According to ML-r2SCAN+U and HSE06, Cr1 Hf1 O6 Sr2 [C2/m, No. 12] has a low-frequency dielectric constant of 38.2.
At the ML-r2SCAN and HSE06 level, Cd1 O6 Ru1 Te1 [Cc, No. 9] shows a low-frequency dielectric constant of 14.0.
At the ML-r2SCAN+rVV10 and HSE06 level, NiP2H5S2N7O2 [R3m] shows a low-frequency dielectric constant of 5.66.
According to ML-r2SCANh, La3InCu5BiS10 [C2221] has a low-frequency dielectric constant of 20.9.
At the ML-r2SCANh level, Cr2Zr2O7 [Fd-3m] shows a low-frequency dielectric constant of 28.7.
According to ML-PBE0, Al2 Ca1 O4 [Fd$\bar{3}$m, No. 227] has a low-frequency dielectric constant of 10.6.
According to ML-r2SCAN and r2SCAN+rVV10, Al1 In1 Mg1 Te4 [I$\bar{4}$, No. 82] has a low-frequency dielectric constant of 9.7.
At the ML-r2SCAN+U and HSE06 level, Ca7 O11 V2 [R3, No. 146] shows a low-frequency dielectric constant of 18.6.
At the ML-r2SCAN+U and HSE06 level, Fe1 Ge2 O5 [P4$_{2}$/m, No. 84] shows a low-frequency dielectric constant of 8.4.
According to ML-r2SCAN+U, Cu1 O7 Ta2 Zn1 [Pca2$_{1}$, No. 29] has a low-frequency dielectric constant of 39.6.
At the ML-HSEsol level, As1 Ba4 Br5 [Immm, No. 71] shows a low-frequency dielectric constant of 9.0.
At the ML-r2SCAN meta-GGA level, NdZrSbO6 [P-31c] shows a low-frequency dielectric constant of 16.6.
At the ML-r2SCANh level, LuCuTe2 [P3m1] shows a low-frequency dielectric constant of 15.1.
According to ML-r2SCAN and HSE06, BaCu(SO4)2 [P-1] has a low-frequency dielectric constant of 8.3.
According to ML-r2SCAN meta-GGA, Hg2 Mg1 S3 [Imm2, No. 44] has a low-frequency dielectric constant of 14.5.
At the ML-r2SCAN and HSE06 level, Br1 Cu1 Ga1 H4 O4 [P4/n, No. 85] shows a low-frequency dielectric constant of 6.8.
According to ML-r2SCAN and r2SCAN+rVV10, Ag2 F2 P2 S5 [Cc, No. 9] has a low-frequency dielectric constant of 7.1.
At the ML-r2SCAN meta-GGA level, Ba24 Mo7 O48 Rh1 [P$\bar{1}$, No. 2] shows a low-frequency dielectric constant of 31.1.
According to ML-r2SCANh, Ga2 Ge2 O7 [P2$_{1}$/c, No. 14] has a low-frequency dielectric constant of 9.0.
At the ML-r2SCAN meta-GGA level, Ca1 Hf2 Mn1 Se6 [R3, No. 146] shows a low-frequency dielectric constant of 22.5.
At the ML-r2SCAN and r2SCAN+rVV10 level, Ag1 S2 Tm1 [R$\bar{3}$m, No. 166] shows a low-frequency dielectric constant of 13.9.
At the ML-r2SCAN and r2SCAN+rVV10 level, Bi2 S5 Sn2 [P$\bar{3}$m1, No. 164] shows a low-frequency dielectric constant of 176.
According to ML-r2SCAN meta-GGA, ordered Cs$_{1.5}$K$_{1.5}$H$_{5}$Pd [P4/mbm, No. 127] has a low-frequency dielectric constant of 8.2.
At the ML-r2SCAN+U+rVV10 and HSE06 level, CoTa2Cl12 [P-1] shows a low-frequency dielectric constant of 6.09.